Approximate values from a learned model for possibly hypothetical materials.

Formula & Symmetry & System & Functional & Remark & Result \\
\hline
Ag₂HfS₃ & No. 36 & Agᵢ center, in the growth limit that most favours this defect & ML-r²SCAN with HSE06 band edges & further charges may be stable & defect formation energy at the valence band maximum (q = -1) 3.40 eV \\
Cr₂GaZr₂ & No. 71 & - & ML-r²SCAN & - & L* (CIELAB colour) 77.9 \\
Fe₃K & No. 166 & - & ML-r²SCAN & - & ferromagnetic stabilization energy relative to the lowest competing magnetic order -19 meV per magnetic atom \\
CaHfO₈P₂ & No. 119 & - & ML-r²SCAN+U & - & Young's modulus of elasticity 200 GPa \\
BaCoGa₂ & No. 63 & - & ML-r²SCAN & - & ρλ product along the least favorable axis 51 ×10⁻¹⁶ Ω m² \\
Y3GaSn3 & C2/m & - & ML-r²SCAN & - & imaginary part of the dielectric function at 633 nm 18.5 \\
O₉SiSrTi₃ & No. 115 & - & ML-HSE06 & - & optical reflectivity at photon energies below E_g 0.109 \\
AsPd₅Tl & No. 123 & - & ML-r²SCAN+rVV10 & - & density of states at the Fermi level 0.157 per eV per atom \\